Within ML-r²SCAN+rVV10 shifted to the HSE06 gap, STeW [#8] is found to have an optical anisotropy Δn in the long-wavelength limit of 0.78.